Output of a DFT surrogate (not calculations):

| formula | symmetry | theory | predicted bandgap energy [eV] |
|---|---|---|---|
| tetragonal TiMnPt6 | No. 123 | ML-r2SCAN meta-GGA | 0.00 |